The following values are all machine-learning estimates of the named functional's results, rather than calculations or measurements. Some random noise has been added.

For the vanadium interstitial at the boundary between SiGe(001) and a film of amorphous ScTaO4 (remark: an idealized interface; a learned potential made the glass), the ML-estimated r2SCAN best-site segregation energy is -2.1 eV.
Density functional theory with ML-estimated r2SCAN puts the bulk-to-interface transfer energy (dopant energy at the best interface site minus that in the semiconductor) for Si on the Ge sublattice at the plane of contact between V and Ge(001) (remark: an idealized interface) at -0.5 eV.
With ML-estimated r2SCAN, the segregation energy (energy change on moving the dopant from inside the semiconductor to its most stable interface site) for P substituting for Ge where Ti2N (relaxed from COD 1100031) meets Ge(001) (remark: an idealized interface) is -1.3 eV.
ML-estimated r2SCAN | the Nb interstitial at the interface that Si(110) forms with Ta3Au (relaxed from COD 1510309) (remark: an idealized interface) | interfacial segregation energy | about -2.7 eV
We report the ML-estimated r2SCAN segregation energy (final minus initial energy as the dopant leaves the semiconductor interior for the best interface site) for the Cu_i defect located at the Ge(110)/Zr3Si2 boundary (remark: an idealized interface) as -1.4 eV.
For a single Ag interstitial at the interface of CaGe (CrB type) on Ge(110) (remark: an idealized interface), the solute segregation energy (energy with the dopant at its preferred interface site less that with it in the semiconductor) at the ML-estimated r2SCAN level of theory is -1.05 eV.
In this work, the bulk-to-interface segregation energy for an extra Pt atom between lattice sites where Zn (hcp) meets Si(111) (remark: an idealized interface) at the ML-estimated r2SCAN level is about -1.8 eV.
Going by ML-estimated r2SCAN, the segregation energy (best interface site versus semiconductor bulk, negative values favour pile-up) for an extra Mo atom between lattice sites at an interface site in the Yb3Ge5 (AlB2 type with ordered vacancies)/Ge(001) stack (remark: an idealized interface) should be about -2.14 eV.
Using ML-estimated r2SCAN, we find that the segregation energy (best interface site versus semiconductor bulk, negative values favour pile-up) for one Ag atom in an interstitial position located at the SiGe(110)/Hf4CuSi4 (relaxed from COD 7213544) boundary (remark: an idealized interface) is about -2.19 eV.
For one Zn atom in place of a host Si atom where Yb3Ge5 (AlB2 type with ordered vacancies) meets Si(111) (remark: an idealized interface), the interfacial segregation energy expected from ML-estimated r2SCAN is -1.13 eV.
ML-estimated r2SCAN | In occupying one Si site at the interface that Si(001) forms with BaSi (remark: an idealized interface) | interface segregation energy | -2.1 eV
The entry for substitutional Si on the Ge site at the buried interface of Au-covered Ge(110) (remark: an idealized interface) records the ML-estimated r2SCAN segregation energy (negative when the best interface site is more stable than a site inside the semiconductor) as -0.5 eV.
ML-estimated r2SCAN puts the segregation energy (final minus initial energy as the dopant leaves the semiconductor interior for the best interface site) for B occupying one Ge site at the boundary between Ge(001) and a film of amorphous Sc0.9Si0.1O1.55 (remark: an idealized interface; a learned potential made the glass) at -1.6 eV.
